Output of a DFT surrogate for real and hypothetical materials.

Calculations on Cu2Ag4P6O18·2H2O (space group No. 2) with ML-r²SCAN yield a shear modulus of 17.2 GPa.